Estimated by a model fitted to DFT

Within estimated r2SCAN+rVV10, a film of cubic MgAu(110) on rutile RuO2(100) is found to have a work of separation W_sep of 2.49 J/m². a film of scheelite-type HfGeO4(001) on orthorhombic LaInO3(100) was studied in estimated r2SCAN+rVV10, where its work of separation W_sep equals 1.47 J/m².